amorphous Y94Mg3Nb3 oxide
functional: ML-r²SCAN
remark: a learned potential made the glass
zero-frequency dielectric constant: 18.6

amorphous Hf–Sc–Si–Al–O–N (27.5 at.% Hf, 8 at.% Sc, 3.2 at.% Si, 1.2 at.% Al, 30.1 at.% O and 30.1 at.% N)
functional: ML-r²SCAN
remark: a learned potential made the glass
zero-frequency dielectric constant: 22.7

amorphous Ta–Al–Nb–O (22.8 at.% Ta, 3.9 at.% Al, 3 at.% Nb and 70.3 at.% O)
functional: ML-r²SCAN
remark: a learned potential made the glass
zero-frequency dielectric constant: 16.9

amorphous Al–Si–Hf–Zr–O (11.6 at.% Al, 11.3 at.% Si, 8.8 at.% Hf, 3.5 at.% Zr and 64.7 at.% O)
functional: ML-r²SCAN
remark: a learned potential made the glass
zero-frequency dielectric constant: 9.8

amorphous Ta41Mo33Hf26 oxide
functional: ML-r²SCAN
remark: a learned potential made the glass
zero-frequency dielectric constant: 15.5

amorphous Si–Hf–B–O (22.5 at.% Si, 9.7 at.% Hf, 1.3 at.% B and 66.4 at.% O)
functional: ML-r²SCAN
remark: a learned potential made the glass
zero-frequency dielectric constant: 6.27

amorphous Ti55C45 oxide
functional: ML-r²SCAN
remark: a learned potential made the glass
zero-frequency dielectric constant: 14.8

amorphous AgGeAsSe (atomic ratio Ag:Ge:As:Se = 35:8:15:42)
functional: ML-r²SCAN
remark: a learned potential made the glass
zero-frequency dielectric constant: 19.5

amorphous SiN:H (39 at.% Si, 55 at.% N and 6 at.% H, 2.312 g/cc)
functional: ML-r²SCAN
remark: a learned potential made the glass
zero-frequency dielectric constant: 6.28

amorphous Zr46Hf22Nb20Mg12 oxide
functional: ML-r²SCAN
remark: a learned potential made the glass
zero-frequency dielectric constant: 21.7

amorphous Si–Zr–O–N (32.6 at.% Si, 4.9 at.% Zr, 37.5 at.% O and 25 at.% N)
functional: ML-r²SCAN
remark: a learned potential made the glass
zero-frequency dielectric constant: 7.31

amorphous Si55Ga22Ni15Sn8 oxide
functional: ML-r²SCAN
remark: a learned potential made the glass
zero-frequency dielectric constant: 6.29

amorphous B–Ti–Si–O (23.9 at.% B, 8.6 at.% Ti, 4.9 at.% Si and 62.7 at.% O)
functional: ML-r²SCAN
remark: a learned potential made the glass
zero-frequency dielectric constant: 5.96

amorphous Zn34Ag30Hf26Ga10 oxide
functional: ML-r²SCAN
remark: a learned potential made the glass
zero-frequency dielectric constant: 16.3

amorphous SnAsTe (atomic ratio Sn:As:Te = 29:41:30)
functional: ML-r²SCAN
remark: a learned potential made the glass
zero-frequency dielectric constant: 33.6

amorphous Ga–Si–O (29 at.% Ga, 9.2 at.% Si and 61.8 at.% O)
functional: ML-r²SCAN
remark: a learned potential made the glass
zero-frequency dielectric constant: 9.0

amorphous Ta49B35Ba16 oxide
functional: ML-r²SCAN
remark: a learned potential made the glass
zero-frequency dielectric constant: 12.7

amorphous In–W–Al–O (21.5 at.% In, 9 at.% W, 4.2 at.% Al and 65.4 at.% O)
functional: ML-r²SCAN
remark: a learned potential made the glass
zero-frequency dielectric constant: 14.8

amorphous Al–Pb–O (24.9 at.% Al, 18.8 at.% Pb and 56.2 at.% O)
functional: ML-r²SCAN
remark: a learned potential made the glass
zero-frequency dielectric constant: 13.5

amorphous Zn–In–Si–O (41 at.% Zn, 3.8 at.% In, 2.9 at.% Si and 52.4 at.% O)
functional: ML-r²SCAN
remark: a learned potential made the glass
zero-frequency dielectric constant: 12.0

amorphous La–Al–Zr–O (25 at.% La, 13.5 at.% Al, 1.2 at.% Zr and 60.2 at.% O)
functional: ML-r²SCAN
remark: a learned potential made the glass
zero-frequency dielectric constant: 20.3

amorphous Se55Hf45 oxide
functional: ML-r²SCAN
remark: a learned potential made the glass
zero-frequency dielectric constant: 11.0

amorphous NaAsSbSe (atomic ratio Na:As:Sb:Se = 18:5:11:66)
functional: ML-r²SCAN
remark: a learned potential made the glass
zero-frequency dielectric constant: 14.4

amorphous Ag54Si25Ga16Zr5 oxide
functional: ML-r²SCAN
remark: a learned potential made the glass
zero-frequency dielectric constant: 12.1

amorphous GeTeSeS (atomic ratio Ge:Te:Se:S = 60:6:12:22)
functional: ML-r²SCAN
remark: a learned potential made the glass
zero-frequency dielectric constant: 21.7

amorphous GeTeSe (atomic ratio Ge:Te:Se = 9:12:79)
functional: ML-r²SCAN
remark: a learned potential made the glass
zero-frequency dielectric constant: 11.0

amorphous GeSbSe (atomic ratio Ge:Sb:Se = 34:39:27)
functional: ML-r²SCAN
remark: a learned potential made the glass
zero-frequency dielectric constant: 30.4

amorphous In51Ga18Al16Sn15 oxide
functional: ML-r²SCAN
remark: a learned potential made the glass
zero-frequency dielectric constant: 14.1

amorphous Hf–P–Si–Mg–O (24.3 at.% Hf, 4 at.% P, 3 at.% Si, 2 at.% Mg and 66.7 at.% O)
functional: ML-r²SCAN
remark: a learned potential made the glass
zero-frequency dielectric constant: 14.2

amorphous Bi–Te–Nb–O (23.1 at.% Bi, 6.9 at.% Te, 6.1 at.% Nb and 63.8 at.% O)
functional: ML-r²SCAN
remark: a learned potential made the glass
zero-frequency dielectric constant: 28.3

amorphous Hf–Ti–Al–O (27.8 at.% Hf, 4.7 at.% Ti, 1 at.% Al and 66.5 at.% O)
functional: ML-r²SCAN
remark: a learned potential made the glass
zero-frequency dielectric constant: 20.0

amorphous Zr48Hf32La20 oxide
functional: ML-r²SCAN
remark: a learned potential made the glass
zero-frequency dielectric constant: 22.7